Neural-network predictions.

Calculations on Al2CaGaTl [I-4m2, No. 119] with ML-r2SCAN yield a cohesive energy of 3.03 eV/atom. With ML-r2SCAN+rVV10, we obtain for BaPa2Rb6S12Sr3 [C2/m, No. 12] a cohesive energy of 4.63 eV/atom. With ML-r2SCAN+rVV10, we obtain for O2Pd3S3Se [Amm2, No. 38] a cohesive energy of 3.90 eV/atom. With ML-r2SCAN+rVV10, we obtain for As2S4Ta2V [C2/m, No. 12] a cohesive energy of 5.33 eV/atom. With ML-r2SCAN, we obtain for Al15Zn5Ni16Rh4 [P31m] a cohesive energy of 4.48 eV/atom. Calculations on CoMoC2O4N2H8 [P2_1/c, No. 14] with ML-r2SCAN+rVV10 yield a cohesive energy of 4.42 eV/atom. Calculations on Ge2O7Sr2Zn [P-42_1m, No. 113] with ML-r2SCAN yield a cohesive energy of 5.10 eV/atom. With ML-r2SCAN, we obtain for Ba7Cu2 [P-3m1, No. 164] a cohesive energy of 2.42 eV/atom. Calculations on GeInLa3Te7 [P6_3, No. 173] with ML-r2SCAN yield a cohesive energy of 4.11 eV/atom. With ML-r2SCAN, we obtain for Mg5Mn10Ni2Te16 [I-42m, No. 121] a cohesive energy of 3.28 eV/atom. With ML-r2SCAN, we obtain for GeSe5Si2 [P-3, No. 147] a cohesive energy of 3.68 eV/atom. With ML-r2SCAN, we obtain for AgCa6In [I4/mmm, No. 139] a cohesive energy of 2.42 eV/atom. With ML-r2SCAN, we obtain for O8Ta2W [Pmn2_1, No. 31] a cohesive energy of 7.03 eV/atom. With ML-r2SCAN, we obtain for Ni6GeCu5 [R32] a cohesive energy of 4.31 eV/atom. Calculations on O4Pb2Ti [Fd-3m, No. 227] with ML-r2SCAN yield a cohesive energy of 5.15 eV/atom. Calculations on Ag3GePd2Sc2 [Cm, No. 8] with ML-r2SCAN yield a cohesive energy of 4.10 eV/atom.